Surrogate-model predictions

* P4/mbm Hf3Si2(110) on Pnnm Zr2Se(110): ML-r2SCAN+rVV10 work of separation 3.78 J/m²
* I4₁/a BaWO₄(001)/Fm3̄m YN(100): ML-r2SCAN+rVV10 work of separation 0.79 J/m²
* P6/mmm TaB₂(101̄1)/Im3̄m Fe(100): ML-r2SCAN+rVV10 work of separation 4.19 J/m²
* Pm3̄m TmIn₃(110)/Pbcn W₂C(111): ML-r2SCAN+rVV10 work of separation 3.29 J/m²